A fitted model's guesses for materials that may not exist (not simulated directly)

Within ML-r²SCAN, TaFe4Tc5 in P4/mmm is found to have a plasma frequency of 3.97 eV. Within ML-r2SCAN+rVV10 with HSE06 band edges, cubic Al(110) on top of monoclinic ZnV2O6(10-1) (remark: this method failed a lab check) is found to have an electron barrier of 0.46 eV. The Ge_Zn defect in Zn3CdGe4F24 in P-421c was studied in ML-DD-RSH-CAM (remark: further charges may be stable), where its transition level above valence band (+1/0) equals 7.25 eV. Rb5Bi2Sc3O10 in P2/c was studied in ML-r2SCAN+rVV10, where its bulk modulus equals 74 GPa. Within ML-r²SCAN, MoPt4Cu in C2/m is found to have a plasma frequency of 4.87 eV. Within ML-r2SCAN+rVV10, BaAu2BiAs in P21/m is found to have a predicted band gap of 0.00 eV. Within ML-r²SCAN, the V_B^0 defect in GdTaB4 in P6/mmm (B-rich) is found to have a defect formation energy of 2.56 eV. Sr3MgSn4Hg4Se16 in P21 was studied in ML-r2SCAN+rVV10, where its hole mass equals 1.52 m_e. Within ML-DD-RSH-CAM, the O_Cd defect in MgCd13S11O3 in P31 (remark: further charges may be stable) is found to have a transition level above valence band (0/-1) of 2.17 eV. The (0001) surface of HgAlSbTe in R3 (from the bulk band edges) was studied in ML-HSE06, where its ionization energy equals 5.19 eV. K2GdHf2O2N3 in R-3m was studied in ML-r²SCAN, where its bulk modulus equals 125 GPa. Within ML-r2SCAN+rVV10, cubic NaCl(100) on a tetragonal Ta2B(101) substrate, coincidence cell 4 (remark: this method failed a lab check) is found to have a work of separation of 0.78 J/m². Within ML-r2SCAN with HSE06 band edges, TaRh3/SiGe(100) (remark: this method failed a lab check) is found to have an electron barrier of 0.73 eV. A dilute Rh solute in Ir in Fm-3m was studied in ML-r²SCAN, where its heat of solution from its element equals -0.09 eV. Ta4Os(121) in I4/m was studied in ML-r²SCAN, where its surface energy equals 2.84 J/m2. the interface between crystalline Mo3VN4 and HfO2 was studied in ML-r²SCAN (remark: a learned potential made the glass), where its unrelaxed work of separation equals 2.03 J/m². The V_O^0 defect in FeMoO3 in P-1 (O-rich) was studied in ML-r2SCANh, where its defect formation energy equals 4.70 eV. Within ML-r²SCAN, Ti3Zn3Sb2Pt in P-62m is found to have a bulk modulus of 113 GPa. GaAs0.5625Sb0.4375/Al0.125Ga0.875As on Ge(110) was studied in ML-HSE06 + spin-orbit coupling (remark: this method failed a lab check), where its electron barrier from the first layer into the second equals 0.02 eV. Y12Ru10PtRh in C2/m was studied in ML-r²SCAN, where its shear modulus equals 49 GPa. Bi on As's site in Sr6Bi2AsP in P21/c (in the growth that favours it most) was studied in ML-r2SCAN+rVV10 with HSE06 band edges (remark: further charges may be stable), where its formation energy with Fermi level in mid gap equals 0.61 eV. Ba2SiBiB8SbO20 in P-1 was studied in ML-r²SCAN, where its energy of formation equals -2.58 eV/atom. Within ML-r2SCAN+rVV10 with HSE06 band edges, I4/m Ti5Se4(100) on I-42d AgAlSe2(101) (remark: this method failed a lab check) is found to have an electron barrier of 0.67 eV. Within ML-HSE06 + spin-orbit coupling, the interface of In0.0625Al0.125Ga0.8125N with In0.1875Al0.1875Ga0.625N, pseudomorphic on InN(0001) (remark: this method failed a lab check) is found to have an electron barrier from the first layer into the second of -0.10 eV. HfZnAs2 in I-42d was studied in ML-r2SCAN and r2SCAN+rVV10, where its electronic permittivity equals 10.6. RbTlHgBr4 in P21/m was studied in ML-r2SCAN+rVV10 and HSE06, where its electronic permittivity equals 3.68. cubic LuMg(100) on a cubic BeSe(110) substrate was studied in ML-r2SCAN+rVV10 (remark: this method failed a lab check), where its work of separation equals 1.50 J/m². TbPdRh in Pnma was studied in ML-r²SCAN, where its phonon-limited resistivity at 300 K equals 29.7 μΩ cm. the interface between Au3Si and SiO2 was studied in ML-r²SCAN (remark: a learned potential made the glass; this method failed a lab check), where its effective work function equals 4.50 eV. Within ML-r²SCAN, TlGaAl2S5 in Pna21 is found to have a predicted band gap of 3.33 eV. Within ML-r2SCAN+rVV10, a neutral Sb vacancy in KSbS2 in P-1 (Sb-rich) is found to have a defect formation energy of 2.36 eV. Within ML-r²SCAN, PaPb3 in Pm-3m is found to have an energy of formation of -0.11 eV/atom.